Compound	Space group	Case	Functional	Remark	Result
Al2RbCsAs2O7	Imm2	V_As, growth conditions giving the lowest defect formation energy	ML-r2SCAN with HSE06 band edges	further charges may be stable	formation energy with Fermi level in mid gap 4.08 eV
SnAu3P7	P21/m	Si_P, growth conditions giving the lowest defect formation energy	ML-r2SCAN with HSE06 band edges	further charges may be stable	formation energy with Fermi level in mid gap 0.35 eV
Y4GeO8	Pnma	N on O's site, in the growth that favours it most	ML-r2SCAN with HSE06 band edges	further charges may be stable	formation energy with Fermi level in mid gap 2.27 eV
GdLiCl4	I41/a	Mg_Li, growth conditions giving the lowest defect formation energy	ML-r2SCAN with HSE06 band edges	further charges may be stable	formation energy with Fermi level in mid gap -0.79 eV
La6Be7HgSb2Te14	P-42m	interstitial Be, in the growth that favours it most	ML-r2SCAN+rVV10 with HSE06 band edges	further charges may be stable	formation energy with Fermi level in mid gap 1.86 eV
GaInCu2S4	I-4	Mg_Ga, growth conditions giving the lowest defect formation energy	ML-r2SCAN with HSE06 band edges	further charges may be stable	formation energy with Fermi level in mid gap 0.16 eV
Rb19Cs5Te12	P-62m	H_i	an ML model of the study of a defect (r2SCAN, against HSE06's band edges)	further charges may be stable	defect's formation energy in mid-gap, under the growth that favours it 1.11 eV
Pb3O4	P42/mbc	H_i	an ML model of the study of a defect (r2SCAN, against HSE06's band edges, with one trapped carrier's self-interaction removed)	further charges may be stable	defect's formation energy in mid-gap, under the growth that favours it 0.46 eV
SnGeTe2	Pm	vanadium dopant on a tin site	an ML model of the study of a defect (r2SCAN+rVV10, against HSE06's band edges)	further charges may be stable	defect's formation energy in mid-gap, under the growth that favours it 0.52 eV
YSe2	C2/m	O on Se's site, in the growth that favours it most	ML-r2SCAN with HSE06 band edges	further charges may be stable	formation energy with Fermi level in mid gap 1.20 eV
TiO2	Pbca	Sb on Ti's site	an ML model of the study of a defect (r2SCAN, against HSE06's band edges)	further charges may be stable	defect's formation energy in mid-gap, under the growth that favours it -0.58 eV
AlLiSi2As4	I-4	Mg_Li	an ML model of the study of a defect (r2SCAN, against HSE06's band edges)	further charges may be stable	defect's formation energy in mid-gap, under the growth that favours it 0.32 eV
BeY3BS7	P63	Be_i, growth conditions giving the lowest defect formation energy	ML-r2SCAN with HSE06 band edges	further charges may be stable	formation energy with Fermi level in mid gap 1.56 eV
Zn4Si3GeN8	P1	interstitial Na	an ML model of the study of a defect (r2SCAN, against HSE06's band edges)	further charges may be stable	defect's formation energy in mid-gap, under the growth that favours it 4.11 eV
GeS2	P42/nmc	Hg_Ge, growth conditions giving the lowest defect formation energy	ML-r2SCAN+rVV10 with HSE06 band edges	further charges may be stable	formation energy with Fermi level in mid gap 1.76 eV
Mg3ZnS4	Pmn21	As on S's site	an ML model of the study of a defect (r2SCAN, against HSE06's band edges)	further charges may be stable	defect's formation energy in mid-gap, under the growth that favours it 1.56 eV
MoSeS	P63mc	vanadium dopant on a molybdenum site, growth conditions giving the lowest defect formation energy	ML-r2SCAN+rVV10 with HSE06 band edges	further charges may be stable	formation energy with Fermi level in mid gap -0.17 eV
BeCd3Te4	I-42m	Ag_Cd, growth conditions giving the lowest defect formation energy	ML-r2SCAN+rVV10 with HSE06 band edges	further charges may be stable	formation energy with Fermi level in mid gap -0.02 eV
ZnErRbSe3	Cmcm	Ge_Se	an ML model of the study of a defect (r2SCAN+rVV10, against HSE06's band edges, with one trapped carrier's self-interaction removed)	further charges may be stable	defect's formation energy in mid-gap, under the growth that favours it 2.31 eV
SiS2	Fd-3m	interstitial S	an ML model of the study of a defect (r2SCAN, against HSE06's band edges)	further charges may be stable	defect's formation energy in mid-gap, under the growth that favours it 2.18 eV
Al4SiO8	C2/m	interstitial N	an ML model of the study of a defect (r2SCAN, against HSE06's band edges, with one trapped carrier's self-interaction removed)	further charges may be stable	defect's formation energy in mid-gap, under the growth that favours it 5.51 eV
Ag2ZnSeO4	Pmn21	Zn on Se's site, in the growth that favours it most	ML-r2SCAN with HSE06 band edges	further charges may be stable	formation energy with Fermi level in mid gap 2.63 eV
SnSr2O4	I4/mmm	Ti_Sn, growth conditions giving the lowest defect formation energy	ML-r2SCAN with HSE06 band edges	further charges may be stable	formation energy with Fermi level in mid gap -0.03 eV
TaAg3Te4	P-43m	H_i	an ML model of the study of a defect (r2SCAN, against HSE06's band edges)	further charges may be stable	defect's formation energy in mid-gap, under the growth that favours it 1.78 eV